strontium lanthanum indium telluride Sr3La3InTe5 (Pnnm) by ML-r2SCAN+rVV10 => shear modulus 24.6 GPa
Ca2IrZn3 (R-3m) by ML-r2SCAN meta-GGA => shear modulus 38.1 GPa